Values estimated by a neural network for materials that may not exist (not simulated directly):

At the ML-r2SCAN meta-GGA level, the (111) surface of Nb (Fm-3m) shows a hydrogen adsorption energy calculated with the r²SCAN functional of -1.02 eV. At the ML-RPBE level, the (0001) surface of Zr2N2Te (P63/mmc) shows a ΔE_OH* (RPBE) of 0.09 eV. According to ML-RPBE, the (0001) surface of Al$_{2}$FeCuSi$_{2}$N$_{6}$ (P6$_{3}$mc, hexagonal) has a DFT-RPBE adsorption energy E$_{ads}$ of H of -0.73 eV. According to ML-r2SCAN meta-GGA, the (001) surface of Ba3Pt3In (C2/m) has a ΔE_OH* (r2SCAN) of -1.69 eV. According to ML-RPBE, the (110) surface of Fe$_{2}$Os$_{3}$ (I4/mmm, tetragonal) has a DFT-RPBE adsorption energy E$_{ads}$ of O of -0.33 eV. According to ML-RPBE, the (11-23) surface of CoNi2Si6 (P-3m1) has a DFT-RPBE adsorption energy E$_{ads}$ of O of -0.02 eV. According to an ML model of the study of adsorption in HSE06+D4 (starting from r2SCAN's structures), the (130) surface of YSn2Ge (Cmcm) has a ΔE$_{ads}$ of O (HSE06-D4) of -1.01 eV. At the ML-r2SCAN meta-GGA level, the (111) surface of Ca3InP3 (Pnma) shows a sulfur adsorption energy calculated with the r²SCAN functional of -1.55 eV. At the ML-RPBE level, the (10-10) surface of Ta2BTe (P63/mmc) shows a DFT-RPBE adsorption energy E$_{ads}$ of N of -0.95 eV. According to ML-r2SCAN meta-GGA, the (104) surface of MnAg$_{3}$Al$_{4}$ (P4/mmm, tetragonal) has a ΔE_HCOO* (r2SCAN) of -2.17 eV. According to ML-r2SCAN meta-GGA, the (100) surface of W$_{2}$TeRh$_{5}$Si$_{2}$ (P4/mbm, tetragonal) has a hydrogen adsorption energy calculated with the r²SCAN functional of -0.75 eV. At the ML model of the study of adsorption in HSE06+D4 (starting from r2SCAN's structures) level, the (010) surface of Ca3Al4Ga7 (Immm) shows a ΔE$_{ads}$ of H (HSE06-D4) of -0.40 eV.